Estimates from a network trained on simulations for known or invented materials.

| formula | symmetry | case | method | result |
|---|---|---|---|---|
| NeSF6 | Cmcm | - | ML-r2SCAN+rVV10 | hole eff. mass 7.4 m₀ |
| CuMg | Pm-3m | (110) surface | ML-r2SCAN+rVV10 | vacuum work function 4.15 eV |